ML-DFT (r2SCAN) predicts that MnNi2Y3 (111) (Fd-3m) has an E_vac − E_F of 2.8 eV.
ML-r2SCAN with HSE06 band edges gives Nb3Pt in contact with GaN (0001) (remark: this method failed a lab check) an n-type barrier height of 0.6 eV.